Predictions of a model fitted to DFT (not first-principles results):

ML-r2SCAN meta-GGA run on strontium copper oxide (Sr2Cu3O5) (Cmmm, no. 65), at 300 K finished: isotopically pure lattice thermal conductivity = 7.0 W/(m K)
ML-r2SCAN meta-GGA run on scandium gallium oxide (Sc3GaO6) (Ia-3, no. 206) finished: mean lattice thermal conductivity with one isotope of each element at 300 K by the Boltzmann equation in r2SCAN = 6.7 W/(m K)
ML-r2SCAN meta-GGA run on RuSbTe (P21/c, no. 14), at 300 K finished: isotopically pure lattice thermal conductivity = 19.7 W/(m K)
ML-r2SCAN meta-GGA run on yttrium beryllium oxide (Y2Be2O5) (C2/c, no. 15), at 300 K finished: isotopically pure lattice thermal conductivity = 3.23 W/(m K)
ML-r2SCAN meta-GGA run on manganese aluminum silicide (MnAlSi) (Pnma, no. 62), at 300 K finished: isotopically pure lattice thermal conductivity = 22.2 W/(m K)
ML-r2SCAN+rVV10 run on ZrNI (R-3m, no. 166), at 300 K finished: isotopically pure lattice thermal conductivity = 12.1 W/(m K)
ML-r2SCAN meta-GGA run on aluminum zirconium oxide (Al2Zr5O13) (P1, no. 1), at 300 K finished: isotopically pure lattice thermal conductivity = 4.8 W/(m K)
ML-r2SCAN meta-GGA run on La2O2Se (R3m, no. 160), temperature: 300 finished: mean lattice thermal conductivity with one isotope of each element at 300 K by the Boltzmann equation in r2SCAN = 8.8 W/(m K)
ML-r2SCAN meta-GGA run on Ba3Ge6O9N4 (P3, no. 143) finished: mean lattice thermal conductivity with one isotope of each element at 300 K by the Boltzmann equation in r2SCAN = 1.76 W/(m K)
ML-r2SCAN+rVV10 run on cesium tin sulfide (Cs2SnS3) (Cmcm, no. 63), at 300 K finished: isotopically pure lattice thermal conductivity = 0.62 W/(m K)
ML-r2SCAN+U run on FeC4O4·2H2O (R-3, no. 148), at 300 K finished: isotopically pure lattice thermal conductivity = 1.96 W/(m K)
ML-r2SCAN meta-GGA run on BaFe2TeO7 (P21, no. 4), temperature: 300 finished: mean lattice thermal conductivity with one isotope of each element at 300 K by the Boltzmann equation in r2SCAN = 3.5 W/(m K)